Surrogate-model predictions

## P6$_3$/mmc Ru(10$\bar{1}$1) covered by P6/mmm FeSn(20$\bar{2}$1)
surrogate r2SCAN+rVV10 results
work of separation: 3.96 J/m²

## Fm-3m VN(100) on P-421c Pd4Se(110)
surrogate r2SCAN+rVV10 results
work of separation: 2.26 J/m²

## R$\bar{3}$m PdCoO$_2$(01$\bar{1}$5) covered by Fm$\bar{3}$m Au(111)
surrogate r2SCAN+rVV10 results
work of separation: 2.1 J/m²

## Cmcm BaPd(010) covered by P$\bar{3}$m1 Co$_2$AlSi$_2$(11$\bar{2}$0)
surrogate r2SCAN+rVV10 results
work of separation: 1.5 J/m²

## I4$_1$/a HfGeO$_4$(001) covered by Fm$\bar{3}$m Rh(100)
surrogate r2SCAN+rVV10 results
remark: this method failed a lab check: work of separation
work of separation: 1.51 J/m²

## P63/mmc Hf(10-10) on R-3m LaCuO2(01-12)
surrogate r2SCAN+rVV10 results
remark: this method failed a lab check: work of separation
work of separation: 2.5 J/m²

## Pnma BaCO$_3$(101) covered by Cmcm InPO$_4$(011)
surrogate r2SCAN+rVV10 results
work of separation: 1.25 J/m²

## Fddd RuGa$_2$(001) covered by Pnma LaAsTe(001)
surrogate r2SCAN+rVV10 results
work of separation: 1.49 J/m²

## TiAl(101) on BaF$_2$(110) (fluorite structure)
surrogate r2SCAN+rVV10 results
remark: this method failed a lab check: a work of adhesion's change between two substrates
work of separation: 0.63 J/m²

## Pt(111) on NbSi$_2$(11$\bar{2}$1) (C40 structure)
surrogate r2SCAN+rVV10 results
remark: this method has passed no lab check, and failed one on pairs that react
work of separation: 4.74 J/m²

## R$\bar{3}$c LaAlO$_3$(01$\bar{1}$2) covered by P2$_1$/m HfSe$_3$(001)
surrogate r2SCAN+rVV10 results
work of separation: 0.41 J/m²

## I4/mcm TiSb$_2$(112) covered by Pm$\bar{3}$m LuPd(110)
surrogate r2SCAN+rVV10 results
work of separation: 2.16 J/m²

## Pm-3m BaMoO3(111) on Pm-3m ScPd3(111)
surrogate r2SCAN+rVV10 results
work of separation: 3.36 J/m²

## I4$_1$/amd ScVO$_4$(100) covered by R$\bar{3}$ CrI$_3$(0001)
surrogate r2SCAN+rVV10 results
work of separation: 0.27 J/m²

## P$\bar{4}$2$_1$c Pd$_4$S(001) covered by P$\bar{3}$m1 Sb$_2$Te(0001)
surrogate r2SCAN+rVV10 results
work of separation: 2.23 J/m²

## Pm$\bar{3}$m Na$_3$OCl(100) covered by Pm$\bar{3}$m NdCd(100)
surrogate r2SCAN+rVV10 results
remark: this method failed a lab check: work of separation
work of separation: 1.8 J/m²

## P2/c ScTaO$_4$(010) covered by Ibam V$_6$Si$_5$(010)
surrogate r2SCAN+rVV10 results
remark: this method failed a lab check: work of separation
work of separation: 1.26 J/m²

## I4/mmm La$_2$O$_2$Te(101) covered by P6/mmm ThNi$_2$(0001)
surrogate r2SCAN+rVV10 results
remark: this method failed a lab check: work of separation
work of separation: 1.24 J/m²

## R$\bar{3}$c GaF$_3$(01$\bar{1}$2) covered by P6$_3$/mmc Mg(10$\bar{1}$0)
surrogate r2SCAN+rVV10 results
remark: this method failed a lab check: work of separation
work of separation: 2.12 J/m²

## R$\bar{3}$m SmSI(0001) covered by P$\bar{3}$m1 MgBe$_2$N$_2$(0001)
surrogate r2SCAN+rVV10 results
work of separation: 0.23 J/m²

## Fm$\bar{3}$m Cu(111) covered by P4/mmm FeNi(001)
surrogate r2SCAN+rVV10 results
work of separation: 3.24 J/m²

## P4/mmm CuAu(110) covered by Fm$\bar{3}$m PtIn$_2$(111)
surrogate r2SCAN+rVV10 results
work of separation: 2.02 J/m²

## Cr(110) on CoSi$_2$(110) (fluorite structure)
surrogate r2SCAN+rVV10 results
remark: this method has passed no lab check, and failed one on pairs that react
work of separation: 4.07 J/m²

## Fm$\bar{3}$m Xe(100) covered by P$\bar{3}$m1 ZrS$_2$(0001)
surrogate r2SCAN+rVV10 results
work of separation: 0.14 J/m²

## P63mc AlN(11-20) on Pnma Sr2Sn(100)
surrogate r2SCAN+rVV10 results
work of separation: 1.02 J/m²

## Im-3m K(110) on R-3c TeO3(01-12)
surrogate r2SCAN+rVV10 results
remark: this method failed a lab check: work of separation
work of separation: 2.94 J/m²

## R32 Ni$_3$S$_2$(10$\bar{1}$1) covered by P$\bar{3}$m1 Co$_2$AlSi$_2$(0001)
surrogate r2SCAN+rVV10 results
work of separation: 1.67 J/m²

## C2/c CaAl$_4$O$_7$(100) covered by P6$_3$/mmc Co(0001)
surrogate r2SCAN+rVV10 results
remark: this method failed a lab check: work of separation
work of separation: 0.78 J/m²

## Al(111) on OsB$_2$(210) (ruthenium diboride structure)
surrogate r2SCAN+rVV10 results
remark: this method has passed no lab check, and failed one on pairs that react
work of separation: 2.62 J/m²

## Fm$\bar{3}$m KF(100) covered by I4/mmm Sr$_2$ZnN$_2$(001)
surrogate r2SCAN+rVV10 results
work of separation: 0.89 J/m²

## I$\bar{4}$2m Cu$_2$CdGeTe$_4$(001) covered by P4/mmm Sr$_2$Nb$_5$O$_9$(001)
surrogate r2SCAN+rVV10 results
remark: this method failed a lab check: work of separation
work of separation: 1.04 J/m²

## P6$_3$/mmc Os(10$\bar{1}$0) covered by Fd$\bar{3}$m TiW(110) [bcc (110)]
surrogate r2SCAN+rVV10 results
work of separation: 6.15 J/m²